# Neural-network predictions (not first-principles results)

LaRh₃/GaP (001) contact by ML-DFT (r2SCAN) -> interfacial energy -0.6 J m⁻²
ScPd/CdSe (0001) contact by ML-DFT (r2SCAN) -> interfacial energy -0.7 J m⁻²
Yb/InGaP₂ (110) contact by ML-DFT (r2SCAN) -> interfacial energy -2.6 J m⁻²
ScGa on CdSe(000-1) by ML-DFT (r2SCAN) -> interfacial energy -1.2 J m⁻²
Gd/Ga₂AsSb (110) contact by ML-DFT (r2SCAN) -> interfacial energy -3.2 J m⁻²
CuGa₂/Ge (110) contact by ML-DFT (r2SCAN) -> interfacial energy 0.7 J m⁻²
PtTe₂/ZnO (101̄0) contact by ML-DFT (r2SCAN) -> interfacial energy 1.1 J m⁻²
LaZn4 on c-BN(001) by ML-DFT (r2SCAN) -> interfacial energy 3.6 J m⁻²
NbRh₃/ZnO (0001) contact by ML-DFT (r2SCAN) -> interfacial energy 1.2 J m⁻²
IrO₂/Cd₂SeTe (001) contact by ML-DFT (r2SCAN) -> interfacial energy -0.1 J m⁻²
Pt₅Ga₃/diamond (110) contact by ML-DFT (r2SCAN) -> interfacial energy 4.1 J m⁻²
YSb/BP (110) contact by ML-DFT (r2SCAN) -> interfacial energy 1.5 J m⁻²
Zr2Ni on CdZnTe2(110) by ML-DFT (r2SCAN) -> interfacial energy 0.2 J m⁻²
Ti₂AlN/H-terminated diamond (111) contact by ML-DFT (r2SCAN) -> interfacial energy 0.4 J m⁻²
V₅Si₃/SiGe (110) contact by ML-DFT (r2SCAN) -> interfacial energy 1.6 J m⁻²
Mo₃Ge/InAlAs₂ (001) contact by ML-DFT (r2SCAN) -> interfacial energy 1.4 J m⁻²